Crystal; Symmetry; System; Theory; Remark; Result
ZrV/zirconia gate stack; -; -; ML-r²SCAN; a learned potential made the glass; work per unit area to separate the interface without relaxation 4.17 J/m^2
AgBi3O6; No. 10; Bi and Ag on each other's sites, charge: 0; ML-r²SCAN; -; close anti-site pair energy 0.63 eV
amorphous (SiO2)0.758(B2O3)0.161(K2O)0.081; -; -; ML-r2SCAN+rVV10; a learned potential made the glass; formation energy E_f -2.82 eV atom⁻¹
amorphous Sn65Ga27Ni8 oxide; -; -; ML-r²SCAN; a learned potential made the glass; static dielectric constant 13.9